Estimates for ideal, clean interfaces

compound; method; remark; interfacial work of separation [J/m^2]
yttrium(0001)–Hf-terminated orthorhombic perovskite-type strontium hafnate (010) interface; estimated r2SCAN+rVV10; this method failed a lab check: a work of adhesion's change between two substrates; 1.96
lanthanum antimonide (100)/Rb2CaH4(001) interface; estimated r2SCAN+rVV10; this method failed a lab check: work of separation; 0.52
P6/mmm HfB2(0001) on Pna21 ZnGeN2(010); estimated r2SCAN+rVV10; this method failed a lab check: work of separation; 3.9
P213 RhSi(100) on P213 OsSi(100); estimated r2SCAN+rVV10; this method failed a lab check: work of separation; 4.11